Rough figures, taken from calculations and perturbed at random

Calculations on a defect pair of a carbon-on-oxygen substitution and a silicon-on-hafnium substitution in hafnium zirconate [Pc] (an ordered alloy) with approximate HSE06 yield a pairing energy (C_O•• + Si_Hf× -> (C_O-Si_Hf)••, positive means attraction) of 2.83 eV.
Calculations on Na on Sr's site next to a vacancy of Sr in tetragonal SrTiO3 [I4/mcm] with approximate HSE06 (remark: sensitive to the host's soft mode; the perfect host can distort, which the reference lacks) yield a pairing energy (Na_Sr′ + V_Sr′′ -> (Na_Sr-V_Sr)′′′, positive means attraction) of -0.06 eV.